About these data: all values are estimated by a machine-learned model of the named method and are neither calculated nor measured. Some random noise has been added.

The entry for the In_{Sr}–B_{Ti} pair in antiferrodistortive TiSrO3 records the ML-predicted HSE06 hybrid DFT pair binding energy (positive = bound) for neutral pair from neutral constituents as 3.2 eV.
The table lists the ML-predicted HSE06 hybrid DFT pair binding energy (> 0 is attractive) for neutral defects for the Al-Cl pair (Al_Ti–Cl_O) in anatase (TiO2) as about 3.8 eV.
At the ML-predicted HSE06 hybrid DFT level, the pair binding energy for neutral defects (energy cost of separating the pair) for a chromium–zirconium defect pair (Cr_i–Zr_Hf) in hafnium oxide (Pca2_1, orthorhombic) is 1.32 eV.
[ML-predicted HSE06 hybrid DFT] The pairing energy for neutral pair from neutral constituents (positive means attraction) for C on F's site next to Ti on Ca's site in CaF2 (Fm-3m) is about 4.9 eV.
Q: What is the ML-predicted HSE06 hybrid DFT binding energy for neutral defects (> 0 is attractive) for interstitial Hf next to interstitial S in bixbyite In2O3 (Ia-3)? A: 2.7 eV.
The complex binding energy for neutral defects (positive if bound) for the (Pt(i) + Mo(i)) complex in monoclinic ZrO2 (P21/c), according to ML-predicted HSE06 hybrid DFT, is 0.14 eV.
Based on ML-predicted HSE06 hybrid DFT, the association energy (neutral pair from neutral constituents, energy released on pairing) for the (Br_{N} + H_{N}) complex in GaN is estimated at 2.4 eV.
With ML-predicted HSE06 hybrid DFT, the binding energy (positive if they attract) (between neutral defects) for Cd on In's site next to interstitial F in zinc-blende InP (F-43m) is 0.3 eV.
